Throughout this document, values are a machine-learned model's estimates of what the named functional would produce, not calculations or measurements. Some random noise has been added.

For tin replacing molybdenum next to cobalt replacing molybdenum in 2H-molybdenum(IV) sulfide (P6_3/mmc), the ML-predicted DFT-HSE06 binding energy of the complex for neutral pair from neutral constituents (energy cost of separating the pair) is 0.7 eV.
For a defect pair of a missing oxygen atom and a fluorine interstitial in cubic Y2O3, we find the ML-predicted DFT-HSE06 E_b (neutral defects, isolated defects minus complex) to be about 6.4 eV.
Within the ML-predicted DFT-HSE06 approximation, the binding energy Eb for neutral defects (> 0 is attractive) for a scandium interstitial defect neighboring a platinum interstitial defect (Sc_i–Pt_i) in GaP takes the value 1.5 eV.
The pairing energy (isolated defects minus complex) for neutral defects obtained with ML-predicted DFT-HSE06 for tin substituting for silicon complexed with bismuth substituting for silicon (Sn<sub>Si</sub>–Bi<sub>Si</sub>) in 4H-silicon carbide is about 0.5 eV.
Evaluating the association energy for neutral defects (> 0 is attractive) for the O interstitial next to the Cu interstitial (O_i–Cu_i) in zincblende ZnS (F-43m, cubic) with ML-predicted DFT-HSE06 gives 2.1 eV.
We report the ML-predicted DFT-HSE06 complex binding energy (positive = bound) for neutral pair from neutral constituents for a vacancy of B next to Pt on B's site in BN (F-43m) as 3.3 eV.
The ML-predicted DFT-HSE06 E_b for neutral defects (isolated defects minus complex) for F on P's site next to interstitial Li in zinc-blende GaP (F-43m) is about 0.7 eV.
With ML-predicted DFT-HSE06, the binding energy Eb for neutral defects (positive if bound) for interstitial platinum next to an antimony-for-hafnium substitution in hafnon (HfO4Si) is 2.4 eV.
The entry for the nearest-neighbour configuration of an added Pt atom on top of the layer and one Sr atom in place of a host Mo atom in ML MoS₂ records the ML-predicted DFT-HSE06 pair binding energy (neutral charge states, negative if unbound) as 2.5 eV.
As for the H_i–Cu_C pair in diamond (carbon), the binding energy (positive if they attract) (between neutral defects) with ML-predicted DFT-HSE06 comes out at 3.93 eV.
We report the ML-predicted DFT-HSE06 binding energy for neutral pair from neutral constituents (positive if bound) for the Fe–vacancy complex (Feᵢ–V_Zn) in cubic ZnTe as 3.95 eV.
